Crystal & Method & Remark & Electron barrier [eV] \\
\hline
AlN(000-1) with a Ti5Si3 overlayer & ML-r²SCAN with HSE06 band edges & this method failed a lab check & 2.5 \\
ZnO(000-1) with a ScP overlayer & ML-r²SCAN with HSE06 band edges & this method failed a lab check & 0.2 \\